Within ML-r2SCAN, Ti6Zn10Ga7IrPd [No. 160] is found to have a solar absorptance of an opaque sample of 45 %.